## BaAg3Al2 (space group P63/mmc)
ML-r²SCAN results
solar energy absorption of an opaque layer: 36 %

## Rh3CoGaBe2 (space group P-31m)
ML-r²SCAN results
solar energy absorption of an opaque layer: 42 %

## Al3Pt4Cu (space group C2/m)
ML-r²SCAN results
solar energy absorption of an opaque layer: 38 %

## Pt9Ca2Ba (space group R-3m)
ML-r²SCAN results
solar energy absorption of an opaque layer: 37 %

## MoGaSi (space group P3212)
ML-r²SCAN results
solar energy absorption of an opaque layer: 54 %

## MgNi4Zn3 (space group R-3m)
ML-r²SCAN results
solar energy absorption of an opaque layer: 37 %

## ZnSi2C2 (space group Cm)
ML-r²SCAN results
solar energy absorption of an opaque layer: 69 %

## La4GeSeO2 (space group P2/m)
ML-r2SCAN+rVV10 results
solar energy absorption of an opaque layer: 63 %